{"compound": "La2O2Se(0001) covered by Pt2Si(101)", "method": "ML-r²SCAN+rVV10", "remark": "this method failed a lab check", "work of separation [J/m²]": 1.13}